formula, symmetry, system, functional, remark, result
Ca2ScCu2AlO7, Ima2, -, ML-r²SCAN, -, electron effective mass 1.46 m_0
CoFe, Pm-3m, (210) surface, ML-r²SCAN, -, r2SCAN-calculated nitrogen adsorption energy ΔE_N -0.86 eV
CoAl (110)/CeO2 (111) stack, -, -, ML-r²SCAN+rVV10 with HSE06 band edges, this method failed a lab check, n-type SBH 0.75 eV
scandium carbide ScC6, R-3m, -, ML-r²SCAN, -, free-carrier plasma frequency 6.32 eV
Cu(111) on NiGe(210) (MnP structure), -, -, ML-r²SCAN+rVV10, this method failed a lab check, work of separation (WoS) 2.58 J m-2
"Ti2In5 on Si(111), with segregated H", -, -, ML-r²SCAN with HSE06 band edges, this method failed a lab check, n-type SBH 0.44 eV
amorphous Hf41Si40Ni19 oxide, -, -, ML-r²SCAN with HSE06's shift, a learned potential made the glass; this method failed a lab check, estimated optical band gap E_g from the Tauc plot 5.31 eV
V6Ga4B2C5, Ibam, (010) facet, ML-r²SCAN, -, r2SCAN-calculated oxygen adsorption energy ΔE_O -0.25 eV
K3(O2)Br, P4/mmm, -, ML-r²SCAN+rVV10, -, electron effective mass 0.66 m_0
beryllium zinc telluride Be4ZnTe5, P3m1, "zinc–beryllium anti-site defect pair, charge: 0", ML-r²SCAN+rVV10, -, energy required to interchange two atoms on nearby lattice sites -0.14 eV
stack with a mixed oxide of gallium (50%) and protactinium (50%) between amorphous SiO2 and amorphous HfO2, -, -, ML-r²SCAN, a learned potential made the glass; this method failed a lab check; the HfO2 is largely crystalline, shift in threshold voltage -0.034 V
Fm-3m TiC(100) on R-3c Al6Ge5(10-11), -, -, ML-r²SCAN+rVV10 with HSE06 band edges, this method failed a lab check, n-type SBH 0.49 eV